Neural-network predictions (not calculations).

ML-DFT (r2SCAN) run on crystalline Mo3TiC4 in contact with a-HfSiO4 (remark: a learned potential made the glass; this method failed a lab check) finished: effective work function = 4.63 eV